A fitted model's guesses (not calculations).

Sc2Ga2Al (space group Fdd2) by ML-r²SCAN -> bulk modulus 87 GPa
Mn<sub>2</sub>Sn<sub>2</sub>O<sub>5</sub> (manganese tin oxide) (space group #63) by ML-r2SCAN+U -> bulk modulus 81 GPa
KLi3Se2S8 (space group Cc) by ML-r2SCAN+U -> bulk modulus 15.6 GPa
Y<sub>2</sub>Zr<sub>3</sub>Ta<sub>2</sub>C<sub>6</sub> (yttrium zirconium tantalum carbide) (space group #166) by ML-r²SCAN -> bulk modulus 179 GPa
U<sub>3</sub>Nb<sub>3</sub>Al<sub>2</sub>CdIn (space group #146) by ML-r2SCAN+rVV10 -> bulk modulus 106 GPa
K2AlF5·H2O (space group Cmcm) by ML-r²SCAN -> bulk modulus 36.5 GPa
Ba<sub>3</sub>RaAl<sub>8</sub>Ge<sub>8</sub>O<sub>32</sub> (space group #15) by ML-r²SCAN -> bulk modulus 78 GPa
ordered MgTe<sub>0.875</sub>S<sub>0.125</sub> (space group #215) by ML-r2SCAN+rVV10 -> bulk modulus 40.8 GPa
LuBeAsSe (space group #156) by ML-r²SCAN -> bulk modulus 76 GPa
Hf<sub>2</sub>Zr<sub>4</sub>Ga<sub>3</sub>Sb<sub>9</sub> (hafnium zirconium gallium antimonide) (space group #143) by ML-r2SCAN+rVV10 -> bulk modulus 94 GPa
CeMgZr<sub>3</sub>N<sub>6</sub> (cerium magnesium zirconium nitride) (space group #160) by ML-r²SCAN -> bulk modulus 186 GPa
Ba<sub>4</sub>GaPaO<sub>8</sub> (barium gallium protactinium oxide) (space group #65) by ML-r²SCAN -> bulk modulus 102 GPa
YRhSb<sub>2</sub> (yttrium rhodium antimonide) (space group #129) by ML-r²SCAN -> bulk modulus 86 GPa
Ti<sub>2</sub>GaIr<sub>4</sub>Au intermetallic (space group #8) by ML-r²SCAN -> bulk modulus 242 GPa
TiVZn<sub>2</sub>Ni<sub>4</sub>Pd<sub>4</sub> (space group #12) by ML-r²SCAN -> bulk modulus 185 GPa
Mg2Be4P6O21 (space group P-1) by ML-GGA-PBEsol -> bulk modulus 82 GPa
CsPt<sub>4</sub>InSn<sub>4</sub> intermetallic (space group #187) by ML-r2SCAN+rVV10 -> bulk modulus 58 GPa
Ti<sub>15</sub>Ru<sub>17</sub> intermetallic (space group #225) by ML-r²SCAN -> bulk modulus 235 GPa
ordered Mg<sub>0.5</sub>Zn<sub>0.5</sub>Al (space group #107) by ML-r²SCAN -> bulk modulus 72 GPa
LaZrZn<sub>4</sub> intermetallic (space group #69) by ML-r²SCAN -> bulk modulus 80 GPa
Rb3Ac2BiS6 (space group C2/m) by ML-r2SCAN+rVV10 -> bulk modulus 39.6 GPa
Cs<sub>6</sub>Ag<sub>3</sub>Ta<sub>2</sub>SbS<sub>12</sub> (space group #70) by ML-r2SCAN+rVV10 -> bulk modulus 17.4 GPa
V<sub>6</sub>SeH<sub>4</sub> (space group #12) by ML-r²SCAN -> bulk modulus 137 GPa
Y<sub>5</sub>CuSb<sub>4</sub> (yttrium copper antimonide) (space group #87) by ML-r²SCAN -> bulk modulus 65 GPa